Surrogate-model predictions

TbTe(100)/HfC(100) interface; surrogate r2SCAN+rVV10; work of separation 0.93 J/m²
Pd₃S(110)/Pd₁₆S₇(110) interface; surrogate r2SCAN+rVV10; work of separation 2.71 J/m²
Bi₂Ir₂O₇(100)/TaN(10-10) (P-6m2) interface; surrogate r2SCAN+rVV10; work of separation 1.3 J/m²
ScB₂(10-11)/TaO₂(100) interface; surrogate r2SCAN+rVV10; work of separation 1.84 J/m²
CuAl₂(110)/Li(111) interface; surrogate r2SCAN+rVV10; work of separation 1.99 J/m²
P63/mmc MnTe(0001) on P63/mmc MoS2(0001); surrogate r2SCAN+rVV10; work of separation 0.21 J/m²
RuO₂(100)/YAlO₃(001) interface; surrogate r2SCAN+rVV10 (remark: this method failed a lab check: work of separation); work of separation 2.88 J/m²
WP₂(021)/ZrMo₂(110) interface; surrogate r2SCAN+rVV10; work of separation 4.43 J/m²
R-3c CaCO3(10-11) on Pbam Pb3O4(110); surrogate r2SCAN+rVV10; work of separation 0.62 J/m²
CaZn₂As₂(0001)/CsO(010) interface; surrogate r2SCAN+rVV10; work of separation 0.78 J/m²
NiSb(0001)/RuO₂(101) interface; surrogate r2SCAN+rVV10; work of separation 2.34 J/m²
PrHg(110)/SrPd₅(0001) interface; surrogate r2SCAN+rVV10; work of separation 3.48 J/m²
Fe(100)/Na(100) interface; surrogate r2SCAN+rVV10; work of separation 1.1 J/m²
HfB₂(0001)/AcH₂(111) interface; surrogate r2SCAN+rVV10; work of separation 2.61 J/m²
4H SiC(10-10)/Cu₂O(111) interface; surrogate r2SCAN+rVV10; work of separation 2.67 J/m²
CdCl₂(0001)/NdNbO₄(22-1) interface; surrogate r2SCAN+rVV10; work of separation 0.56 J/m²
V₃B₂(201)/YAg(110) interface; surrogate r2SCAN+rVV10; work of separation 3 J/m²
Pt₃Si(10-1)/Zr₅Ge₃(10-10) interface; surrogate r2SCAN+rVV10; work of separation 4.67 J/m²
NiSi(001)/TaB(010) interface; surrogate r2SCAN+rVV10; work of separation 4.51 J/m²
YbHg(110)/SiC(110) (F-43m) interface; surrogate r2SCAN+rVV10 (remark: this method failed a lab check: work of separation); work of separation 2.26 J/m²
cubic La(111)/IrO₂(100) interface; surrogate r2SCAN+rVV10; work of separation 5.45 J/m²
ZrTe₅(010)/TlInSe₂(100) interface; surrogate r2SCAN+rVV10 (remark: this method failed a lab check: work of separation); work of separation 0.18 J/m²
Fe(100)/cubic GeTe(100) interface; surrogate r2SCAN+rVV10 (remark: this method failed a lab check: work of separation); work of separation 2.91 J/m²
Pm-3m TmAu(100) on Fm-3m CaO(100); surrogate r2SCAN+rVV10 (remark: this method failed a lab check: work of separation); work of separation 1.55 J/m²
PtSe₂(0001)/Rh₂P(111) interface; surrogate r2SCAN+rVV10; work of separation 1.56 J/m²
Pd₃S(001)/hexagonal CdSe(11-20) interface; surrogate r2SCAN+rVV10 (remark: this method failed a lab check: work of separation); work of separation 1.22 J/m²
TbZn(111)/Ni₃P(110) interface; surrogate r2SCAN+rVV10; work of separation 2.98 J/m²
P42/mnm SnO2(101) on P63mc MgTe(10-10); surrogate r2SCAN+rVV10; work of separation 1.01 J/m²
P4/nmm PaAs2(001) on P-3m1 HfTe2(0001); surrogate r2SCAN+rVV10; work of separation 0.41 J/m²
ScSi(111)/LuMg(110) interface; surrogate r2SCAN+rVV10; work of separation 2.14 J/m²
NiS(02-21)/TmN(100) interface; surrogate r2SCAN+rVV10 (remark: this method failed a lab check: work of separation); work of separation 1.42 J/m²
YAg(110)/ZnTe(110) interface; surrogate r2SCAN+rVV10 (remark: this method failed a lab check: work of separation); work of separation 1.54 J/m²